Surrogate-model predictions

ML-r2SCAN+rVV10 gives a film of orthorhombic ScGe(001) on fcc Cu(100) a work of separation of 2.49 J/m2.

ML-r2SCAN+rVV10 predicts that I4/mcm Ta2Ni(101) on Pm-3m ThRh3(100) has a work of separation of 5.56 J/m2.